Output of a DFT surrogate (not simulated directly):

ML-r²SCAN+rVV10 with HSE06 band edges predicts that TiAl(101) on ZrSiO4(101) (zircon structure) has a Schottky barrier to the conduction band of 2.05 eV.
ML-r²SCAN+rVV10 with HSE06 band edges gives the Al(111)–polar orthorhombic hafnia-structured ZrO2(210) interface a Schottky barrier to the conduction band of 1.32 eV.
ML-r²SCAN+rVV10 with HSE06 band edges gives Sn(100) on WO3(001) (monoclinic tungsten trioxide structure) a Schottky barrier to the conduction band of 0.21 eV.
ML-r²SCAN+rVV10 with HSE06 band edges predicts that the Ta(110)–SrMoO4(001) interface has a Schottky barrier to the conduction band of 0.71 eV.
ML-r²SCAN+rVV10 with HSE06 band edges gives Ta(110) on CeO2(110) (fluorite structure) a Schottky barrier to the conduction band of 0.51 eV.
ML-r²SCAN+rVV10 with HSE06 band edges predicts that the Rh(111)–Ca-terminated CaSnO3(010) interface has a Schottky barrier to the conduction band of 0.89 eV.
ML-r²SCAN+rVV10 with HSE06 band edges gives the Pb(001)–SnO2(110) interface a Schottky barrier to the conduction band of -0.48 eV.
ML-r²SCAN+rVV10 with HSE06 band edges predicts that the Ni(001)–CuAlO2(01−12) interface has a Schottky barrier to the conduction band of 1.86 eV.